Machine-learning estimates, not calculations

compound; method; remark; interface separation energy [J/m²]
orthorhombic ZrGe(110)/orthorhombic SrBi2Ta2O9(100); estimated r2SCAN+rVV10; this method failed a lab check: work of separation; 2.25